A fitted model's guesses for real and hypothetical materials (not first-principles results)

Formula & Symmetry & Theory & Predicted Eg [eV] \\
\hline
BeYTlF6 & #11 & ML-r2SCAN & 5.87 \\
Ca8Mg8SbO32As7F8 & #5 & ML-r2SCANh & 5.56 \\
Ir2AgGaLi2F12 & #4 & ML-r2SCAN+D4 & 2.24 \\
N3B11 & #8 & ML-r2SCAN & 2.05 \\